Estimates, from a fitted model

Columns: ML-estimated static dielectric constant; ML-estimated volume per atom [Å³]; ML-estimated enthalpy of formation [eV atom⁻¹]
CsNdTa2O7 (Pmc21): 46 15.16 -3.18
ScAgWSO8: 13 13.10 -2.11
Ca2CuGe2O7 (P-42_1m, #113): 12 13.58 -2.33
Zn(BrO3)2 (Pbca, #61): 6.8 14.82 -0.36
Cu0.1Co2.9O4: 12 9.39 -1.32
SrMn2CuSi4O14: 7.6 12.04 -2.66
YCr2O5: 14 11.03 -2.85
V0.06Ge0.94O2: 10 12.07 -1.96